Estimated by a model fitted to DFT

We ran estimated r2SCAN+rVV10 on cubic MgAu(111)/hexagonal TaSi₂(0001) and found that its ideal work of separation is 2.5 J/m2. We ran estimated r2SCAN+rVV10 on tetragonal Ti₂N(110)/orthorhombic Pd₂B(101) and found that its ideal work of separation is 4.4 J/m2. When tetragonal Ta₂B(101)/cubic LuPd(110) is calculated with estimated r2SCAN+rVV10, the ideal work of separation is 3.3 J/m2. When SiO₂(001) (I4̄2d)/orthorhombic Ag₂GeO₃(001) is calculated with estimated r2SCAN+rVV10, the ideal work of separation is 2.1 J/m2. When P-3m1 MgBe2N2(10-11) on Immm LiC(011) is calculated with estimated r2SCAN+rVV10, the ideal work of separation is 0.7 J/m2. When tetragonal BaS₃(001)/cubic KCl(100) is calculated with estimated r2SCAN+rVV10, the ideal work of separation is 0.2 J/m2. We ran estimated r2SCAN+rVV10 on Pm-3m PrCd(100) on P63/mcm Hf5Al3N(10-10) and found that its ideal work of separation is 2.5 J/m2. When Pnma Ni3B(001) on P-3m1 Ag2BaS2(10-11) is calculated with estimated r2SCAN+rVV10 (remark: this method failed a lab check: work of separation), the ideal work of separation is 2 J/m2. We ran estimated r2SCAN+rVV10 on cubic LaH₂(110)/cubic SiC₂N₄(110) (remark: this method failed a lab check: work of separation) and found that its ideal work of separation is 1.4 J/m2. We ran estimated r2SCAN+rVV10 on TiAl(101) on ZrN(110) (rock salt structure) (remark: this method has passed no lab check, and failed one on pairs that react) and found that its ideal work of separation is 3.3 J/m2. We ran estimated r2SCAN+rVV10 on trigonal Sc₂C(0001)/TaN(112̄0) (P6̄2m) and found that its ideal work of separation is 4.2 J/m2. We ran estimated r2SCAN+rVV10 on cubic MgAg(110)/fcc Th(100) and found that its ideal work of separation is 1.9 J/m2. We ran estimated r2SCAN+rVV10 on Pnma TcP3(100) on P2/c ScNbO4(010) and found that its ideal work of separation is 0.7 J/m2. We ran estimated r2SCAN+rVV10 on rhombohedral HgIn(112̄0)/tetragonal PdHg(101) and found that its ideal work of separation is 1.6 J/m2. We ran estimated r2SCAN+rVV10 on tetragonal ScPO₄(100)/orthorhombic SiSe₂(100) and found that its ideal work of separation is 0.2 J/m2. When Ir(001) on HfSi2(111) (C49 structure) is calculated with estimated r2SCAN+rVV10 (remark: this method has passed no lab check, and failed one on pairs that react), the ideal work of separation is 5.3 J/m2.